Rough figures, taken from calculations and perturbed at random

| compound | symmetry | case | theory | result |
|---|---|---|---|---|
| monoclinic HfO2 | No. 14 | La_Hf–Ta_Hf complex | approximate HSE | transition level ε(0/−1) measured from the VBM 4.66 eV |
| alpha-Al2O3 | R-3c | F on O's site next to Ti on Al's site | approximate HSE | transition level ε(0/−2) measured from the VBM 7.34 eV |